Properties predicted by machine learning for possibly hypothetical materials (not calculations)

amorphous Mo oxynitride with 46% N / ML-r²SCAN (remark: a learned potential made the glass) / static dielectric constant: 22.1
C26H36MnN2O14 (P-1) / ML-HSE06 / predicted band gap: 3.04 eV
Al0.3125Ga0.6875N–ZnO heterointerface, (10−10) orientation, at the in-plane lattice constant of GaN / ML-HSE06 + spin-orbit coupling (remark: this method failed a lab check) / electron barrier from the first layer into the second: -0.68 eV
RuO2 on 3C-SiC(001) / ML-r2SCAN with HSE06 band edges (remark: this method failed a lab check) / electron barrier: 0.52 eV
Pt(001) deposited on BaWO4(001) (scheelite type) / ML-r2SCAN+rVV10 with HSE06 band edges / electron barrier: 2.78 eV
HfZr3Sc20Ga12 (Pmc21) / ML-r²SCAN / bulk modulus: 81 GPa
orthorhombic Hf6Ti2Ga12HC16 (No. 65) / ML-r2SCAN, quasi-harmonic to first order / mean linear thermal expansion at 300 K by r2SCAN: 7.2 10⁻⁶/K
rhombohedral SrLa2ZrO6 (No. 146) / ML-r²SCAN / static dielectric constant: 19.7
hexagonal Zr (No. 194), dilute Pd impurity / ML-r²SCAN / heat of solution from its element: -0.47 eV
crystalline CdNb/a-Al2O3 interface, interfacial oxygen 2 nm⁻² / ML-r²SCAN (remark: a learned potential made the glass) / unrelaxed work of separation: 2.19 J/m²
NbRh3/O-terminated diamond(110) contact / ML-r²SCAN / interface energy: 0.25 J/m²
CoWO3(SeO4) (Cmc21) / ML-HSE06 / formation energy: -1.36 eV per atom
monoclinic Ca14LuBi7SeI8 (No. 3) / ML-r2SCAN+rVV10 (remark: without LO-TO splitting) / highest zone-center phonon: 223 cm⁻¹
tetragonal CaCoAs2C (No. 123) / ML-r²SCAN / plasma frequency: 3.73 eV
Cr3Ge/H-terminated diamond(001) contact / ML-r2SCAN with HSE06 band edges (remark: this method failed a lab check) / electron barrier: 4.91 eV
P63/mcm Ta5N6(0001) on Fm-3m ZrC(100), fit 2 / ML-r2SCAN+rVV10 (remark: this method failed a lab check) / work of separation: 2.59 J/m²
amorphous Sb30As16Ga10Se33Te11 / ML-HSE06 (remark: a learned potential made the glass) / predicted gap without tail states: 1.61 eV
cubic BAs(110) on top of hexagonal BeO(10-10) / ML-r2SCAN+rVV10 with HSE06 band edges / valence offset (film less substrate): 4.18 eV
orthorhombic SrNiGe (No. 62) / ML-PBEsol / phonon-limited resistivity at 300 K: 70 μΩ cm
tetragonal YVCo3 (No. 129), (102) slab / ML-r²SCAN / work function: 3.78 eV
monoclinic Ba2MgAl6O12 (No. 14), (001) slab, from the bulk band edges / ML-HSE06 / ionization energy: 7.36 eV
amorphous Ge33Se40Te27 / ML-r2SCAN+rVV10 (remark: a learned potential made the glass) / Young's modulus: 18.9 GPa
AuIn2(111) contact to monolayer HfSe2 / ML-r2SCAN+rVV10 / unrelaxed work of separation: 0.48 J/m²
amorphous SiO2/HfO2 with a mixed-oxide dipole layer (75% Zr, 25% Sm) / ML-r²SCAN (remark: a learned potential made the glass; this method failed a lab check; the HfO2 is largely crystalline) / threshold shift: -0.192 V
tetragonal Ag2BaGeS4(001)/cubic LiCl(100) interface / ML-r2SCAN+rVV10 (remark: this method failed a lab check) / work of separation: 0.28 J/m²
AlMgSiOx glass (Al:Mg:Si = 41:31:28) / ML-r²SCAN (remark: a learned potential made the glass) / predicted gap with tail states: 4.12 eV
Ta–Ge–Se glass (19 at.% Ta, 24 at.% Ge and 57 at.% Se) / ML-r2SCAN+rVV10 (remark: a learned potential made the glass) / Young's modulus: 30.6 GPa
orthorhombic HfZr2S6 (No. 29) / ML-r²SCAN / electronic permittivity by r2SCAN: 8.1
tetragonal CdZnS2 (No. 115), (Cd_Zn + Zn_Cd) defect complex, charge: 0 / ML-r2SCAN+rVV10 / energy to exchange two nearby atoms: -0.08 eV
amorphous Sn58Si32Te10 oxide / ML-r2SCAN+rVV10 (remark: a learned potential made the glass) / density: 4.98 g/cm³
orthorhombic IrSi(011)/orthorhombic BeSiN2(100) interface / ML-r2SCAN+rVV10 with HSE06 band edges (remark: this method failed a lab check) / electron barrier: 3.69 eV
monoclinic Na2Cu2PoS6 (No. 12) / ML-r²SCAN / hole mass: 1.37 m_e